Approximate values from a learned model for real and hypothetical materials

| compound | space group | system | functional | remark | result |
|---|---|---|---|---|---|
| trigonal Ce2AsON(0001) surface | P3m1 | - | ML-r2SCAN | - | E_vac − E_VBM 4.76 eV |
| monoclinic Ni3Sn4(010) surface | C2/m | - | ML-r2SCAN | - | WF 4.48 eV |
| GaTi5S8 | C2/m | - | ML-r2SCAN | - | bulk elastic modulus 62 GPa |
| monoclinic LiBa2GaS4(11-2) surface | P2_1/m | from the bulk band edges | ML-r2SCAN+rVV10 | - | E_vac − E_VBM 4.74 eV |
| tetragonal Mo2SiO7 | P4/mbm | neutral V_Mo, at the Mo-rich extreme | ML-r2SCAN+rVV10 | - | formation enthalpy 5.84 eV |
| amorphous Zr59Si31B10 oxynitride with 34% N | - | - | ML-r2SCAN | a learned potential made the glass | low-frequency dielectric constant 17.4 |
| Cs3RbCd2H8 | P-3m1 | (0001) surface | ML-r2SCAN+rVV10 | - | E_vac − E_VBM 4.28 eV |
| monoclinic ordered PbTe0.5Se0.25S0.25(10-1) surface | P2/m | - | ML-r2SCAN+rVV10 | - | E_vac − E_VBM 4.62 eV |